Estimated by a model fitted to DFT

| Formula | Method | Remark | Result |
|---|---|---|---|
| film of rhombohedral Ti₂O₃(011̄2) on tetragonal Sn(100) | ML-predicted r2SCAN+rVV10 | - | work of interfacial separation 0.9 J/m2 |
| P42/mnm Bi2MgO6(100) on P4/nmm BaHI(001) | ML-predicted r2SCAN+rVV10 | - | work of interfacial separation 0.6 J/m2 |
| film of orthorhombic Nb₅B₆(010) on rhombohedral CdCl₂(0001) | ML-predicted r2SCAN+rVV10 | this method failed a lab check: work of separation | work of interfacial separation 1.3 J/m2 |
| film of orthorhombic Rb₂P₃(111) on zinc-blende AlSb(110) | ML-predicted r2SCAN+rVV10 | - | work of interfacial separation 0.5 J/m2 |
| film of cubic Fe(110) on tetragonal Co₂B(110) | ML-predicted r2SCAN+rVV10 | - | work of interfacial separation 4.7 J/m2 |
| film of monoclinic Pt₅Se₄(001) on cubic BaNbO₃(110) | ML-predicted r2SCAN+rVV10 | - | work of interfacial separation 1 J/m2 |
| film of cubic YSb(100) on orthorhombic ZrGe₂(001) | ML-predicted r2SCAN+rVV10 | - | work of interfacial separation 1.1 J/m2 |
| Pm-3m TbMg(100) on P-3m1 Sb2Te(0001) | ML-predicted r2SCAN+rVV10 | - | work of interfacial separation 2.6 J/m2 |
| Ir(001) on Ta-ended TaN(10−11) (tungsten carbide structure) | ML-predicted r2SCAN+rVV10 | this method has passed no lab check, and failed one on pairs that react | work of separation (WoS) 5.9 J/m2 |
| P63/mmc Cr2AlC(0001) on R-3m RbDyO2(10-14) | ML-predicted r2SCAN+rVV10 | this method failed a lab check: work of separation | work of interfacial separation 1.6 J/m2 |
| film of hcp Er(0001) on hexagonal ZnO(101̄0) | ML-predicted r2SCAN+rVV10 | this method failed a lab check: work of separation | work of interfacial separation 3 J/m2 |
| film of tetragonal NbTe₄(110) on cubic NiAl(110) | ML-predicted r2SCAN+rVV10 | - | work of interfacial separation 0.9 J/m2 |
| film of tetragonal WSi₂(001) on hexagonal Hf₂S(101̄0) | ML-predicted r2SCAN+rVV10 | - | work of interfacial separation 2.6 J/m2 |
| film of L12 VRh₃(110) on orthorhombic RuSb₂(110) | ML-predicted r2SCAN+rVV10 | this method failed a lab check: work of separation | work of interfacial separation 3 J/m2 |
| film of hexagonal Nd(0001) on cubic ZrRh₃(110) | ML-predicted r2SCAN+rVV10 | - | work of interfacial separation 3.9 J/m2 |
| film of tetragonal TiGa₃(001) on orthorhombic SrCO₃(101) | ML-predicted r2SCAN+rVV10 | this method failed a lab check: work of separation | work of interfacial separation 0.7 J/m2 |
| P6/mmm YSi2(11-20) on Pnma Ca2Sn(100) | ML-predicted r2SCAN+rVV10 | this method failed a lab check: work of separation | work of interfacial separation 1 J/m2 |
| film of hexagonal MoN(101̄0) on cubic NiMnSb(100) | ML-predicted r2SCAN+rVV10 | - | work of interfacial separation 3.2 J/m2 |
| Fm-3m PtIn2(111) on P-3m1 ThCu2P2(0001) | ML-predicted r2SCAN+rVV10 | this method failed a lab check: work of separation | work of interfacial separation 1.2 J/m2 |
| film of tetragonal PdHg(110) on rhombohedral RbHoSe₂(0001) | ML-predicted r2SCAN+rVV10 | this method failed a lab check: work of separation | work of interfacial separation 0.4 J/m2 |
| film of β-WP₂(111) on hexagonal TaS₂(0001) | ML-predicted r2SCAN+rVV10 | - | work of interfacial separation 1.1 J/m2 |
| C2/m TaSb2(001) on Fm-3m Mg2Ge(110) | ML-predicted r2SCAN+rVV10 | this method failed a lab check: work of separation | work of interfacial separation 1.8 J/m2 |
| film of rock-salt InTe(111) on rhombohedral Sr₂NBr(101̄4) | ML-predicted r2SCAN+rVV10 | this method failed a lab check: work of separation | work of interfacial separation 0.6 J/m2 |
| film of hexagonal Ru(0001) on cubic LaSn₃(110) | ML-predicted r2SCAN+rVV10 | - | work of interfacial separation 3 J/m2 |